{"formula": "AgPdSe2", "sg": "R3m, #160", "xc": "ML-DFT (r2SCAN)", "unscreened plasma frequency [eV]": 4.09}
{"formula": "La2Ir", "sg": "I4/mmm, #139", "xc": "ML-DFT (r2SCAN)", "unscreened plasma frequency [eV]": 4.08}
{"formula": "SnZrGe2O8", "sg": "I-4m2, #119", "xc": "ML-DFT (r2SCAN)", "static relative permittivity": 12.9}
{"formula": "In0.0625Al0.125Ga0.8125As/AlAs1−xPx (x = 0.1875) grown on GaAs(110)", "xc": "ML-HSE06 with spin–orbit coupling", "remark": "this method failed a lab check", "conduction band lineup (AlAs0.8125P0.1875 measured from In0.0625Al0.125Ga0.8125As) [eV]": -0.01}
{"formula": "Ba3TiB2O8", "sg": "P213, #198", "xc": "ML-DFT (r2SCAN)", "hole mass [m_e]": 11.7}
{"formula": "film of P-4m2 AlGaAs2(112) [zincblende (110)] on I-42d AgAlTe2(101)", "xc": "ML-r2SCAN+rVV10 with HSE06 band edges", "valence band lineup (AlGaAs2 measured from AgAlTe2) [eV]": 0.10}
{"formula": "I4/mmm NbGa3(101)/F-43m GaSb(110) interface", "xc": "ML-r2SCAN+rVV10", "remark": "this method failed a lab check", "separation work [J/m²]": 1.63}
{"formula": "PdGe8Mo7F48", "sg": "R-3, #148", "xc": "ML-r2SCAN+U", "predicted band-gap energy [eV]": 1.52}
{"formula": "Pm-3m SmRh(110) on R-3c AlF3(11-20)", "xc": "ML-r2SCAN+rVV10", "remark": "this method failed a lab check", "separation work [J/m²]": 1.13}
{"formula": "Ti3GaFe2", "sg": "Cmce", "xc": "ML-DFT (r2SCAN)", "unscreened plasma frequency [eV]": 3.13}
{"formula": "ZrTiCo2", "sg": "Cmmm", "case": "(130) surface", "xc": "ML-BEEF-vdW, on RPBE's structures", "adsorption energy ΔE_O calculated with the BEEF-vdW functional [eV]": -2.68}
{"formula": "K2CuPt2O6", "sg": "C2/m, #12", "xc": "ML-r2SCAN+U", "bulk modulus [GPa]": 83}